Surrogate-model predictions

1. ZnS (space group F-43m), F migration by the interstitial mechanism, zinc-blende, charge -1: surrogate DFT (r2SCAN) migration barrier 1.16 eV
2. tetragonal ZrO<sub>2</sub>, Ti interstitial migration, q=+4: estimated DFT (r2SCAN) migration barrier 2.51 eV
3. rock-salt TaC, V<sub>C</sub>-mediated Be<sub>C</sub> diffusion: estimated DFT (r2SCAN) migration barrier 3.87 eV
4. 4H-SiC, Ti interstitial migration, q=+1: ML-estimated DFT (r2SCAN) migration barrier 2.9 eV
5. zircon-type ZrSiO<sub>4</sub>, Ta interstitial migration, q=+5: ML-predicted hybrid DFT (HSE06) migration barrier 1.17 eV
6. bixbyite Sc<sub>2</sub>O<sub>3</sub>, V<sub>Sc</sub>-mediated Nb<sub>Sc</sub> diffusion, q=-1: ML-estimated hybrid DFT (HSE06) migration barrier 3.03 eV
7. bulk 2H-MoS<sub>2</sub>, H interstitial migration, q=+1: estimated DFT (r2SCAN) migration barrier 0.6 eV
8. AlN, V<sub>Al</sub>-mediated Hf<sub>Al</sub> diffusion, q=-2: estimated DFT (r2SCAN) migration barrier 2.69 eV
9. fluorite-type CoSi<sub>2</sub>, V<sub>Si</sub>-mediated Zn<sub>Si</sub> diffusion: surrogate DFT (r2SCAN) migration barrier 1.76 eV
10. bixbyite Y<sub>2</sub>O<sub>3</sub>, Se interstitial migration, q=+6: ML-DFT (r2SCAN) migration barrier 2.49 eV
11. ZnTe, Mn interstitial migration, q=+3: estimated DFT (r2SCAN) migration barrier 0.84 eV
12. YOF (space group R-3m), Ti migration by the interstitial mechanism, rhombohedral, charge +4: ML-DFT (r2SCAN) migration barrier 2.19 eV
13. zinc-blende BAs, V<sub>B</sub>-mediated Ba<sub>B</sub> diffusion, q=-4: ML-predicted DFT (r2SCAN) migration barrier 3.83 eV
14. ZnSe (space group F-43m), Re migration by the vacancy mechanism, zinc-blende, on Zn's site, paired with a vacancy of Zn, charge +1: surrogate hybrid DFT (HSE06) migration barrier 1.99 eV
15. rutile TiO<sub>2</sub>, Ge interstitial migration, q=+2: surrogate DFT (r2SCAN) migration barrier 0.89 eV
16. diamond-cubic C, B interstitial migration, q=-2: surrogate hybrid DFT (HSE06) migration barrier 2.59 eV
17. SrTiO3 (space group I4/mcm), N migration by the interstitial mechanism, tetragonal, charge +5: ML-estimated DFT (r2SCAN) migration barrier 1.64 eV
18. tetragonal SnO, V<sub>O</sub>-mediated S<sub>O</sub> diffusion, q=+2: estimated DFT (r2SCAN) migration barrier 1.48 eV
19. zinc-blende BN, Co interstitial migration, q=+1: surrogate hybrid DFT (HSE06) migration barrier 1.45 eV
20. GaN, Ru interstitial migration, q=0: surrogate hybrid DFT (HSE06) migration barrier 1.38 eV
21. hexagonal La<sub>2</sub>O<sub>3</sub>, Sn interstitial migration, q=+2: estimated hybrid DFT (HSE06) migration barrier 1.16 eV
22. ordered ferroelectric HfZrO<sub>4</sub>, Cr interstitial migration, q=+3: ML-predicted DFT (r2SCAN) migration barrier 2.65 eV
23. rhombohedral LiTaO<sub>3</sub>, Pd interstitial migration, q=+2: surrogate DFT (r2SCAN) migration barrier 1.76 eV
24. monoclinic HfO<sub>2</sub>, N interstitial migration, q=+3: estimated hybrid DFT (HSE06) migration barrier 1.96 eV